Estimates for ideal, clean interfaces

Im-3m Ir3Ge7(110)/F-43m TiPtGe(110) stack by ML-r2SCAN+rVV10 (remark: this method failed a lab check: work of separation) -> work of separation W_sep 3 J m-2
I4/mcm Mo5Ge3(101)/P3221 SiO2(10-10) stack by ML-r2SCAN+rVV10 (remark: this method failed a lab check: work of separation) -> work of separation W_sep 2.7 J m-2
Al3Sc(111) on HfO2(110) (polar orthorhombic hafnia structure) by ML-r2SCAN+rVV10 (remark: this method failed a lab check: a work of adhesion's change between two substrates) -> work of separation W_sep 1.5 J m-2
P6/mmm YCu5(0001)/Pm-3m AuZn(111) stack by ML-r2SCAN+rVV10 -> work of separation W_sep 2.9 J m-2
R-3m AgInO2(01-12)/Pnnm FeP2(010) stack by ML-r2SCAN+rVV10 -> work of separation W_sep 1.6 J m-2
Be(0001) on Ta-terminated Ta2N(0001) (ε-Fe2N type) by ML-r2SCAN+rVV10 (remark: this method has passed no lab check, and failed one on pairs that react) -> work of separation W_sep 4.7 J m-2
C2/m NbTe2(10-1)/I41/a CaWO4(001) stack by ML-r2SCAN+rVV10 (remark: this method failed a lab check: work of separation) -> work of separation W_sep 0.3 J m-2
P63/mmc Ru(0001) on I41md TaP(001) by ML-r2SCAN+rVV10 -> work of separation W_sep 5.7 J m-2
Fd-3m LiGa(110) on Pmmn TaNi3(010) by ML-r2SCAN+rVV10 -> work of separation W_sep 3.3 J m-2
Pm-3m ScAl3(110)/P63/mmc Zr(0001) stack by ML-r2SCAN+rVV10 -> work of separation W_sep 3.3 J m-2
Imm2 Cu2SnTe3(101)/Pmn21 Cu2CdGeS4(010) stack by ML-r2SCAN+rVV10 (remark: this method failed a lab check: work of separation) -> work of separation W_sep 0.6 J m-2
Pnma LaScO3(100)/Pnma LaInO3(100) stack by ML-r2SCAN+rVV10 -> work of separation W_sep 2.8 J m-2
Ce(001) on HfC(110) (rock salt structure) by ML-r2SCAN+rVV10 (remark: this method has passed no lab check, and failed one on pairs that react) -> work of separation W_sep 3.9 J m-2
Pmn21 Cu2CdSiS4(010)/R-3 YI3(0001) stack by ML-r2SCAN+rVV10 -> work of separation W_sep 0.2 J m-2
Na(110) on YF3(001) (β-YF3 type) by ML-r2SCAN+rVV10 (remark: this method failed a lab check: a work of adhesion's change between two substrates) -> work of separation W_sep 0.7 J m-2
Pbcn V2C(010)/Pnnm InS(010) stack by ML-r2SCAN+rVV10 (remark: this method failed a lab check: work of separation) -> work of separation W_sep 2.9 J m-2